# Approximate values from a learned model for known or invented materials (not calculations)

We ran ML-r2SCAN+rVV10 with HSE06 band edges on In(101) on InTaO4(−111) and found that its electron Schottky barrier is 1.78 eV.

We ran ML-r2SCAN+rVV10 on orthorhombic CH10GaFN2O6P2 in Cmcm, orthorhombic and found that its hole effective mass m_h* is 6.1 mₑ.

We ran ML-r2SCAN+rVV10 on Mo(110) on Ta2O5(100) (remark: this method failed a lab check) and found that its interface separation energy is 1.96 J/m2.

We ran ML-r2SCAN+rVV10 with HSE06 band edges on Ir(111) on Sc2Si2O7(110) and found that its electron Schottky barrier is 2.47 eV.

When the (001) surface plane of monoclinic CeFeGa in C2/m, monoclinic is calculated with ML-r2SCAN, the workfunction is 2.74 eV.

We ran ML-r2SCAN on CaAuAg in Pnma and found that its ħω_p is 4.65 eV.

We ran ML-r2SCAN on β-BiNbO4 and found that its average lattice thermal conductivity κ_L at room temperature without isotope scattering (Boltzmann transport equation, r2SCAN) is 1.80 W/(m K).

When amorphous aluminum yttrium silicon oxide (Al0.39Y0.31Si0.3O1.65) is calculated with ML-r2SCAN (remark: a learned potential made the glass), the ΔE_f is -3.29 eV/atom.

We ran ML-r2SCAN+rVV10 on amorphous germanium silicon boron oxide (Ge0.55Si0.35B0.1O1.95) (remark: a learned potential made the glass) and found that its ρ is 3.00 g/cc.

We ran ML-r2SCAN with HSE06's shift on amorphous B50La50 oxide (remark: a learned potential made the glass; this method failed a lab check) and found that its estimated optical band gap (Tauc) is 6.06 eV.

When amorphous titanium zirconium tungsten oxide (Ti0.43Zr0.42W0.15O2.15) is calculated with ML-r2SCAN with HSE06's shift (remark: a learned potential made the glass; this method failed a lab check), the estimated optical band gap (Tauc) is 4.09 eV.

We ran ML-HSE06 with spin-orbit coupling on In6SiNi9Ag6Se5 in P21/m and found that its estimated bandgap is 0.00 eV.

When the (10-10) surface of La3WRe5 in R-3m is calculated with ML-r2SCAN, the surface energy is 1.74 J/m2.

When cubic Ra2YbSbO6 in Fm-3m, cubic is calculated with ML-r2SCAN, the estimated bandgap is 0.73 eV.

When a-S-As-Ge-Sb (12 at.% As, 6 at.% Ge and 4 at.% Sb, balance S) is calculated with an ML model of a learned potential, the ρ is 2.55 g/cc.

We ran ML-HSE06 on a learned potential's paths on O vacancy diffusion in monoclinic La2WO6 in C2/c, monoclinic (ion charge: -2, path: the easiest) and found that its barrier height for migration is 0.69 eV.